Machine-learning estimates, not calculations

Compound; Functional; Remark; Work of separation [J/m²]
film of niobium nitride (100) (Fm-3m) on tin selenide (111) (Cmcm); surrogate r2SCAN+rVV10; this method failed a lab check: work of separation; 1.21
magnesium (0001) on sinoite-structured disilicon dinitride oxide (010); surrogate r2SCAN+rVV10; this method failed its lab check; 1.73
R-3m MoB2(10-11) on R-3m NaErS2(0001); surrogate r2SCAN+rVV10; this method failed a lab check: work of separation; 1.12
film of FeNi (100) (P4/mmm) on Nb3Se4 (10-10) (P63/m); surrogate r2SCAN+rVV10; -; 2.1
film of Ca4P2O (001) (I4/mmm) on magnesium tantalate (100) (P42/mnm); surrogate r2SCAN+rVV10; -; 1.27
film of zinc (0001) (P63/mmc) on zinc tin antimonide (110) (I-42d); surrogate r2SCAN+rVV10; this method failed a lab check: work of separation; 0.87
film of molybdenum phosphide (10-11) (P-6m2) on LaAsTe (101) (Pnma); surrogate r2SCAN+rVV10; this method failed a lab check: work of separation; 1.39
film of molybdenum dioxide (001) (P42/mnm) on scandium monosulfide (100) (Fm-3m); surrogate r2SCAN+rVV10; -; 1.74
film of trititanium aluminide (10-10) (P63/mmc) on K2PtS2 (011) (Immm); surrogate r2SCAN+rVV10; this method failed a lab check: work of separation; 1.34
film of lithium (100) (Im-3m) on diniobium carbide (100) (Pnma); surrogate r2SCAN+rVV10; -; 2.25
Fm-3m Ir2P(110) on Fm-3m PbTe(110); surrogate r2SCAN+rVV10; this method failed a lab check: work of separation; 1.55
Pnma PdGe(111) on P-62m Pd2Ge(10-10); surrogate r2SCAN+rVV10; -; 2.87
film of gallium (100) (Cmce) on Bi2Te2Se (0001) (R-3m); surrogate r2SCAN+rVV10; this method failed a lab check: work of separation; 0.45
film of lithium cobalt oxide (10-14) (R-3m) on CZTSe (100) (I-4); surrogate r2SCAN+rVV10; -; 0.38
film of cesium (100) (Im-3m) on aluminum antimonide (100) (F-43m); surrogate r2SCAN+rVV10; this method failed a lab check: work of separation; 1.27
film of dicobalt silicide (100) (Pnma) on hafnium nitride (100) (Fm-3m); surrogate r2SCAN+rVV10; -; 4.42